{"compound": "a-Si74C20N6 (2.298 g/cc)", "method": "ML-r2SCAN", "remark": "a learned potential made the glass", "static dielectric constant": 16}
{"compound": "amorphous In69Si18Mg13 oxide", "method": "ML-r2SCAN", "remark": "a learned potential made the glass", "static dielectric constant": 13}